Estimated by a model fitted to DFT

polar orthorhombic HfO2 in Pca21, substitutional S on the O site directly beside substitutional Ti on the Hf site
functional: ML-predicted HSE06
remark: shallow levels aren't counted
ε(+2/0) referenced to the valence band edge: 2.1 eV

SiC, F_C bound to a nearest-neighbour C vacancy carrying total charge +1, 4H
functional: surrogate HSE06
migration barrier: 3.95 eV

In0.5Ga0.5As, with In and Ga in alternate (001) planes (the real alloy is mostly random), Ge on the Ga sublattice next to In on the Ga sublattice
functional: surrogate HSE06
charge-conserving binding energy for Ge_Ga(+1) + In_Ga(0) → Ge_Ga–In_Ga(+1): -0.01 eV

MoS2, interstitial Cl [-1], bulk 2H
functional: ML-HSE06
hopping barrier for long-range diffusion: 0.92 eV